Surrogate-model predictions

the La(111)/Ta$_2$C(01−12) (anti-CdI2 structure) interface was studied in estimated r2SCAN+rVV10 (remark: this method has passed no lab check, and failed one on pairs that react), where its interfacial work of separation equals 3 J m⁻².

Within estimated r2SCAN+rVV10, tetragonal KGa$_3$(112) on tetragonal RbN$_3$(001) is found to have an interfacial work of separation of 0.44 J m⁻².

trigonal ZrTe$_2$(0001) on cubic PtAl(111) was studied in estimated r2SCAN+rVV10, where its interfacial work of separation equals 1.32 J m⁻².

Within estimated r2SCAN+rVV10, cubic NbO(100) on orthorhombic Ru$_4$Si$_3$(001) is found to have an interfacial work of separation of 4 J m⁻².

bcc W(110) on tetragonal Ta$_2$Si(211) was studied in estimated r2SCAN+rVV10, where its interfacial work of separation equals 5.59 J m⁻².

Within estimated r2SCAN+rVV10, rutile RuO$_2$(110) on sodalite-type Ca$_4$Al$_6$O$_{13}$(100) (remark: this method failed a lab check: work of separation) is found to have an interfacial work of separation of 1.03 J m⁻².

P63/mmc Tc(10-11) on Fd-3m YNi2(100) was studied in estimated r2SCAN+rVV10, where its interfacial work of separation equals 4.1 J m⁻².

rhombohedral NiBr$_2$(0001) on 6H SiC(0001)A was studied in estimated r2SCAN+rVV10, where its interfacial work of separation equals 0.55 J m⁻².

Within estimated r2SCAN+rVV10, I-42d AgGaS2(101) on I-42d MgSiAs2(101) is found to have an interfacial work of separation of 0.81 J m⁻².

Within estimated r2SCAN+rVV10, fcc Pd(110) on orthorhombic La$_4$O$_4$Se$_3$(100) (remark: this method failed a lab check: work of separation) is found to have an interfacial work of separation of 1.38 J m⁻².

the Ni(001)/SiC(10−10) (4H structure) interface was studied in estimated r2SCAN+rVV10 (remark: this method failed its lab check), where its interfacial work of separation equals 3.84 J m⁻².

the TiAl(101)/V$_2$O$_5$(001) (shcherbinaite structure) interface was studied in estimated r2SCAN+rVV10 (remark: this method failed a lab check: a work of adhesion's change between two substrates), where its interfacial work of separation equals 3.06 J m⁻².

tetragonal Ba$_2$Nb$_5$O$_9$(001) on rhombohedral KErTe$_2$(10-14) was studied in estimated r2SCAN+rVV10 (remark: this method failed a lab check: work of separation), where its interfacial work of separation equals 0.93 J m⁻².

Within estimated r2SCAN+rVV10, rock-salt LaBi(100) on hexagonal WB$_2$(0001) is found to have an interfacial work of separation of 2.29 J m⁻².

hexagonal LaGa$_2$(10-11) on tetragonal Cu$_2$ZnSiTe$_4$(110) was studied in estimated r2SCAN+rVV10 (remark: this method failed a lab check: work of separation), where its interfacial work of separation equals 1.06 J m⁻².

Within estimated r2SCAN+rVV10, the Pb(111)/Y-terminated YB$_2$(11−21) (aluminium diboride structure) interface (remark: this method has passed no lab check, and failed one on pairs that react) is found to have an interfacial work of separation of 1.47 J m⁻².

Within estimated r2SCAN+rVV10, C2/c Bi2Se3O10(100) on P63mc MgTe(11-20) is found to have an interfacial work of separation of 0.53 J m⁻².

tetragonal TaMoN(001) on orthorhombic Ca$_2$Si(100) was studied in estimated r2SCAN+rVV10 (remark: this method failed a lab check: work of separation), where its interfacial work of separation equals 0.91 J m⁻².

cubic TmAu(100) on tetragonal BaS$_3$(001) was studied in estimated r2SCAN+rVV10 (remark: this method failed a lab check: work of separation), where its interfacial work of separation equals 3.33 J m⁻².

P42/mnm RuO2(110) on Fm-3m Fe3Al(100) was studied in estimated r2SCAN+rVV10, where its interfacial work of separation equals 4.24 J m⁻².

tetragonal MnGa(001) on hexagonal SrAg$_5$(0001) was studied in estimated r2SCAN+rVV10, where its interfacial work of separation equals 2.36 J m⁻².

Within estimated r2SCAN+rVV10, tetragonal Sn(110) on L10 NbIr(110) is found to have an interfacial work of separation of 3.14 J m⁻².

Within estimated r2SCAN+rVV10, P-3m1 AgScSe2(10-10) on F-43m GaAs(111)B is found to have an interfacial work of separation of 0.64 J m⁻².

Heusler Co$_2$MnGe(111) on hexagonal Zr$_3$Al$_3$C$_5$(0001) was studied in estimated r2SCAN+rVV10, where its interfacial work of separation equals 3.82 J m⁻².

cubic RuSi(110) on zinc-blende BeTe(110) was studied in estimated r2SCAN+rVV10, where its interfacial work of separation equals 1.29 J m⁻².

Within estimated r2SCAN+rVV10, P63/mmc Tm(0001) on Cmcm TaB(010) is found to have an interfacial work of separation of 4.09 J m⁻².

Within estimated r2SCAN+rVV10, cubic DyH$_2$(110) on trigonal MgBe$_2$N$_2$(0001) (remark: this method failed a lab check: work of separation) is found to have an interfacial work of separation of 0.95 J m⁻².

Within estimated r2SCAN+rVV10, P6/mmm YCu5(10-10) on Pna21 MgSiN2(100) (remark: this method failed a lab check: work of separation) is found to have an interfacial work of separation of 2.66 J m⁻².

Within estimated r2SCAN+rVV10, Fm-3m MnS(100) on Fm-3m Cs2SnCl6(100) is found to have an interfacial work of separation of 0.23 J m⁻².

Within estimated r2SCAN+rVV10, orthorhombic ZrTe$_5$(010) on FeB-type ZrGe(001) is found to have an interfacial work of separation of 1.04 J m⁻².

Within estimated r2SCAN+rVV10, cubic NaBr(100) on tetragonal SnF$_4$(001) is found to have an interfacial work of separation of 0.27 J m⁻².

P63/mmc PdTe(10-10) on P4/mmm MnPt(001) was studied in estimated r2SCAN+rVV10, where its interfacial work of separation equals 2.3 J m⁻².